Machine-learning estimates, not calculations

Compound, Method, Remark, Ideal work of separation [J/m2]
Sr(001) deposited on Al-terminated LiAlO₂(101), ML-r²SCAN+rVV10, this method failed a lab check: a work of adhesion's change between two substrates, 1.63